ML estimates for possibly hypothetical materials (not calculations):

## tetragonal ordered Ga0.5Al0.5Te (I-42d), point defect Te_Al
ML-HSE results
remark: further charges may be stable
(1+/0) charge transition level above the VBM: 0.35 eV

## tetragonal ordered Mg0.25Hg0.25Cd0.5S (I-42m), point defect Zn_i, in the growth that favours it most
ML-r2SCAN+rVV10 with HSE06 band edges results
remark: further charges may be stable
energy of defect formation with the Fermi level at the gap centre: 1.39 eV

## triclinic Al3Si2Bi4Sb3(101) surface (P-1)
ML-r²SCAN results
adsorption energy E_ads of O at the r2SCAN level: -1.09 eV

## R-3m Bi(0001) on Pca21 ZrO2(100)
ML-r2SCAN+rVV10 with HSE06 band edges results
remark: this method failed a lab check
E_c − E_F at the interface: 1.51 eV